Surrogate-model predictions

Formula & Symmetry & Case & Theory & Remark & Result \\
\hline
InGaZnO$_{4}$ & P2/m & Zn$_{In}$-Ga$_{Zn}$, alloy in an ordered configuration & ML-predicted HSE & - & association energy (Ga$_{Zn}^{+}$ + Zn$_{In}^{-}$ → (Ga$_{Zn}$–Zn$_{In}$)$^{0}$, energy cost of separating the pair) 0.43 eV \\
C & Fd-3m & Ga on C's site next to interstitial C & estimated HSE & - & association energy (Ga$_{C}^{-}$ + C$_{i}^{-}$ → (Ga$_{C}$–C$_{i}$)$^{2-}$, energy cost of separating the pair) 1.45 eV \\
4H-SiC & P63mc & interstitial Cr next to interstitial Si & ML-predicted HSE & shallow levels aren't counted & charge-state transition level (+/0) referenced to the VBM 2.06 eV \\
bixbyite In2O3 & Ia-3 & Li on In's site next to S on O's site & ML-estimated HSE & shallow levels aren't counted & charge-state transition level (0/2−) referenced to the VBM 2.54 eV \\
rutile SnO$_{2}$ & - & Ti$_{Sn}$-N$_{O}$ & surrogate HSE & shallow levels aren't counted & acceptor ionization energy (0/−) 2.44 eV \\
h-BN & - & H$_{i}$-Cr$_{i}$ & estimated HSE & shallow levels aren't counted & charge-state transition level (3+/+) referenced to the VBM 0.22 eV \\
cuprite Cu$_{2}$O & Pn$\bar{3}$m & migration of the Br interstitial, 1- charge state & ML-estimated r²SCAN & - & migration barrier 0.25 eV \\
baddeleyite (ZrO$_{2}$) & - & N$_{i}$-Ta$_{Zr}$ & ML-HSE & shallow levels aren't counted & acceptor ionization energy (0/−) 3.3 eV \\
ZB GaAs & - & Zr$_{Ga}$-Mo$_{Ga}$ & surrogate HSE & - & association energy (Fermi level at the valence band maximum, energy cost of separating the pair) -0.38 eV \\
monoclinic HfO$_{2}$ & - & H$_{i}$-Sn$_{Hf}$ & ML-predicted HSE & - & association energy (Sn$_{Hf}^{2-}$ + H$_{i}^{-}$ → (Sn$_{Hf}$–H$_{i}$)$^{3-}$, energy cost of separating the pair) -0.14 eV \\
diamond cubic Si & Fd-3m & N on Si's site next to interstitial Fe & ML-predicted HSE & shallow levels aren't counted & acceptor ionization energy (0/−) 1.1 eV \\
rock-salt TiC & Fm$\bar{3}$m & Sn–vacancy pair moving on the Ti sublattice & estimated r²SCAN & - & migration barrier 5.29 eV \\
TiO2 & I41/amd & P migration by the vacancy mechanism, anatase, on O's site, paired with a vacancy of O, charge +1 & surrogate r²SCAN & - & migration barrier 2.11 eV \\
zircon-type HfSiO$_{4}$ & - & Sn$_{Si}$-Lu$_{Si}$ & ML-HSE & shallow levels aren't counted & charge-state transition level (+/0) referenced to the VBM 0.62 eV \\
ZB InP & - & P$_{In}$-Ag$_{In}$ & ML-estimated HSE & - & association energy (neutral defects, energy cost of separating the pair) 2.56 eV \\
cubic ZnS & - & In$_{Zn}$-Ca$_{Zn}$ & ML-HSE & - & association energy (Ca$_{Zn}^{0}$ + In$_{Zn}^{0}$ → (Ca$_{Zn}$–In$_{Zn}$)$^{0}$, energy cost of separating the pair) 0.02 eV \\
wurtzite AlN & P6$_{3}$mc & N$_{i}$-C$_{N}$ & ML-estimated HSE & - & association energy (neutral defects, energy cost of separating the pair) 2.75 eV \\
diamond-cubic Ge & - & N$_{i}$-Ba$_{Ge}$ & ML-estimated HSE & - & association energy (neutral defects, energy cost of separating the pair) 1.27 eV \\
ordered Hf$_{0.5}$Zr$_{0.5}$O$_{2}$ & Pc & Cu$_{i}$-Y$_{Hf}$, alloy in an ordered configuration & ML-estimated HSE & - & association energy (Y$_{Hf}^{-}$ + Cu$_{i}^{-}$ → (Y$_{Hf}$–Cu$_{i}$)$^{2-}$, energy cost of separating the pair) 0.14 eV \\
SiO2 & P3221 & Te migration by the vacancy mechanism, α-quartz, on O's site, paired with a vacancy of O, charge 0 & ML-estimated r²SCAN & - & migration barrier 4.43 eV \\
2H-WS2 & P63/mmc & Hf on W's site next to a vacancy of W & surrogate HSE & shallow levels aren't counted & charge-state transition level (0/−) under the CBM 1.44 eV \\
hexagonal GeO$_{2}$ & - & F$_{i}$-C$_{i}$ & ML-estimated HSE & - & association energy (neutral defects, energy cost of separating the pair) 3.46 eV \\
wurtzite ZnO & P63mc & C on Zn's site next to Sn on Zn's site & surrogate HSE & shallow levels aren't counted & charge-state transition level (2+/+) referenced to the VBM 2.23 eV \\
zinc-blende BAs & F$\bar{4}$3m & migration of the Si interstitial, neutral charge state & ML-r²SCAN & - & migration barrier 1.33 eV \\